Estimates from a network trained on simulations for known or invented materials (not calculations).

KBr(100) on top of MoO3(100)
functional: ML-r2SCAN+rVV10
remark: this method failed a lab check
W_sep: 0.15 J m⁻²

V3Sb/Si(110) Schottky contact, with interfacial Y
functional: ML-r2SCAN with HSE06 band edges
remark: this method failed a lab check
Schottky barrier height for electrons: 0.26 eV

Sr2Pb [Pnma], Pb vacancy
functional: ML-r2SCAN with HSE06 band edges
remark: further charges may be stable
ε(+1/0) − Ev: 0.37 eV

GaTe monolayer contacted by Y(0001)
functional: ML-r2SCAN+rVV10 with HSE06 band edges
remark: this method failed a lab check
Schottky barrier height for electrons: 1.00 eV

Mn2CuGe2 [Pmma]
functional: ML-DFT (r2SCAN)
unscreened plasma frequency: 2.73 eV

tetragonal Os3U2Si5 [P4/mnc]
functional: ML-DFT (r2SCAN)
predicted band gap: 0.00 eV

CuAu(101) deposited on PbO(001)
functional: ML-r2SCAN+rVV10
remark: this method failed a lab check
W_sep: 0.68 J m⁻²

CuAu(101) deposited on LaAlO3(10−10)
functional: ML-r2SCAN+rVV10 with HSE06 band edges
Schottky barrier height for electrons: 2.18 eV

KTa0.5Nb0.5O3/KTa0.75Nb0.25O3, coherently strained to (001)-oriented SrSn0.75Ti0.25O3
functional: an ML model of a dielectric-dependent hybrid + spin-orbit coupling
remark: this method failed a lab check
Ev(KTa0.5Nb0.5O3) - Ev(KTa0.75Nb0.25O3): 0.04 eV

BaYZnTe3 [Cmcm]
functional: ML-DFT (r2SCAN)
G-modulus: 16.4 GPa

PrCd2 [P6/mmm]
functional: ML-DFT (r2SCAN)
unscreened plasma frequency: 4.78 eV

triclinic Hg4Zn4Ba2K2S11 [P-1]
functional: ML-r2SCANh
ε∞: 5.07

tetragonal NbTi5Si2 [I4/mcm]
functional: ML-DFT (r2SCAN)
predicted band gap: 0.00 eV

tetragonal Al2BiS4 [P4/nnc], (110) slab, from the bulk band edges
functional: ML-r2SCAN+rVV10
ionization potential (IP): 5.67 eV

BaLa2CrO7 [Pc]
functional: ML-HSE06, on the structure from r2SCAN
optical dielectric constant ε∞ calculated with HSE06: 3.95

Zr5Ge3(10-10) on top of ZrS2(0001)
functional: ML-r2SCAN+rVV10
remark: this method failed a lab check
W_sep: 2.27 J m⁻²

triclinic SnRbCsTe3 [P-1], (01-1) slab
functional: ML-DFT (r2SCAN)
ionization potential (IP): 4.41 eV

trigonal PtSb2S4 [P-3m1], (01-12) slab
functional: ML-DFT (r2SCAN)
surface energy σ: 0.20 J m⁻²

monoclinic In2PuRbTe4S3 [C2]
functional: ML-r2SCAN+rVV10
effective mass (holes): 2.28 m_0

K0.5Ag0.5TaO3/NaTa0.5Sb0.5O3, coherently strained to (001)-oriented KTa0.5Sb0.5O3
functional: an ML model of a dielectric-dependent hybrid + spin-orbit coupling
remark: this method failed a lab check
Ec(NaTa0.5Sb0.5O3) - Ec(K0.5Ag0.5TaO3): 0.66 eV

orthorhombic CrPbCsF6 [Imma]
functional: ML-r2SCAN+U
predicted band gap: 3.48 eV

orthorhombic DyFr2Cl5 [Pnma]
functional: ML-r2SCAN+rVV10
effective mass (holes): 5.2 m_0

amorphous Si–As–Te (51 at.% Si, 12 at.% As and 37 at.% Te)
functional: ML-r2SCAN+D3
remark: a learned potential made the glass
predicted bandgap without tail states: 1.36 eV

Na11NdIn2Br16 [Cc]
functional: ML-hybrid DFT (HSE06)
remark: 4f levels left out
predicted band gap: 3.78 eV

ScIn7N8 [I-43m]
functional: ML-DFT (r2SCAN)
G-modulus: 53 GPa

monoclinic CuSi2 [C2/m], (001) slab
functional: ML-DFT (r2SCAN)
r²SCAN adsorption energy of OOH: 3.16 eV

Sc3As2S [R32], (11-23) surface
functional: ML-DFT (r2SCAN)
surface energy σ: 0.82 J m⁻²

In0.1875Al0.8125As0.1875Sb0.8125/Sn, coherently strained to (001)-oriented InP
functional: ML-HSE06 + spin-orbit coupling
remark: this method failed a lab check
Ec(Sn) - Ec(In0.1875Al0.8125As0.1875Sb0.8125): -0.26 eV

tetragonal Ta3SrO4 [I4/mcm], (411) slab
functional: ML-DFT (r2SCAN)
surface energy σ: 1.42 J m⁻²

I41/amd Mo2N(001) on P21/m ZrSe3(001)
functional: ML-r2SCAN+rVV10 with HSE06 band edges
remark: this method failed a lab check
Schottky barrier height for electrons: 0.16 eV

orthorhombic Zn8Ca3 [Immm], (017) slab
functional: ML-DFT (r2SCAN)
workfunction: 3.40 eV

a-Sc2O3/GaN stack
functional: ML-r2SCAN with hybrid band edges
remark: a learned potential made the glass; this method failed a lab check
conduction band discontinuity (Sc2O3 relative to GaN): 1.66 eV